{"compound": "1L BiOBr in contact with Pd(110)", "method": "ML-r2SCAN+rVV10", "unrelaxed interfacial cleavage energy [J/m2]": 0.84}
{"compound": "1L BiOBr in contact with PtTe", "method": "ML-r2SCAN+rVV10", "unrelaxed interfacial cleavage energy [J/m2]": 0.24}
{"compound": "1L phosphorene in contact with TaN(110)", "method": "ML-r2SCAN+rVV10", "unrelaxed interfacial cleavage energy [J/m2]": 3.22}
{"compound": "1L MoS2 in contact with IrO2(110)", "method": "ML-r2SCAN+rVV10", "unrelaxed interfacial cleavage energy [J/m2]": 0.54}
{"compound": "1L PtTe2 in contact with Zr(0001)", "method": "ML-r2SCAN+rVV10", "unrelaxed interfacial cleavage energy [J/m2]": 2.17}
{"compound": "1L SnSe in contact with Nb(110)", "method": "ML-r2SCAN+rVV10", "unrelaxed interfacial cleavage energy [J/m2]": 4.10}
{"compound": "monolayer antimonene on Pt(111)", "method": "ML-r2SCAN+rVV10", "unrelaxed interfacial cleavage energy [J/m2]": 2.00}
{"compound": "1L ZrNCl in contact with HfSiS", "method": "ML-r2SCAN+rVV10", "unrelaxed interfacial cleavage energy [J/m2]": 0.24}
{"compound": "1L MoS2 in contact with ZrTe2", "method": "ML-r2SCAN+rVV10", "unrelaxed interfacial cleavage energy [J/m2]": 0.26}
{"compound": "1L BiOBr in contact with TiC(100)", "method": "ML-r2SCAN+rVV10", "unrelaxed interfacial cleavage energy [J/m2]": 0.33}
{"compound": "1L MoS2 in contact with 1T-TaS2", "method": "ML-r2SCAN+rVV10", "unrelaxed interfacial cleavage energy [J/m2]": 0.31}
{"compound": "1L MoS2 in contact with VSe2", "method": "ML-r2SCAN+rVV10", "unrelaxed interfacial cleavage energy [J/m2]": 0.31}
{"compound": "1L SnS2 in contact with NbC(100)", "method": "ML-r2SCAN+rVV10", "unrelaxed interfacial cleavage energy [J/m2]": 1.09}
{"compound": "1L PtS2 in contact with Cd(10-10)", "method": "ML-r2SCAN+rVV10", "unrelaxed interfacial cleavage energy [J/m2]": 0.51}
{"compound": "1L MoSe2 in contact with NiTe2", "method": "ML-r2SCAN+rVV10", "unrelaxed interfacial cleavage energy [J/m2]": 0.30}
{"compound": "monolayer GaTe on Fe(100)", "method": "ML-r2SCAN+rVV10", "unrelaxed interfacial cleavage energy [J/m2]": 1.55}
{"compound": "1L TiS3 in contact with graphite", "method": "ML-r2SCAN+rVV10", "unrelaxed interfacial cleavage energy [J/m2]": 0.33}
{"compound": "1L PbI2 in contact with Au(111)", "method": "ML-r2SCAN+rVV10", "unrelaxed interfacial cleavage energy [J/m2]": 0.40}
{"compound": "monolayer MoSe2 on Mg(0001)", "method": "ML-r2SCAN+rVV10", "unrelaxed interfacial cleavage energy [J/m2]": 0.50}
{"compound": "1L SnO in contact with Cu(111)", "method": "ML-r2SCAN+rVV10", "unrelaxed interfacial cleavage energy [J/m2]": 1.25}
{"compound": "1L GeS in contact with NbSe2", "method": "ML-r2SCAN+rVV10", "unrelaxed interfacial cleavage energy [J/m2]": 0.34}
{"compound": "1L SnS in contact with Cu(110)", "method": "ML-r2SCAN+rVV10", "unrelaxed interfacial cleavage energy [J/m2]": 1.42}
{"compound": "monolayer MoSSe (Se side down) on Ta2Se", "method": "ML-r2SCAN+rVV10", "unrelaxed interfacial cleavage energy [J/m2]": 0.34}
{"compound": "1L ZrSe2 in contact with In(101)", "method": "ML-r2SCAN+rVV10", "unrelaxed interfacial cleavage energy [J/m2]": 0.55}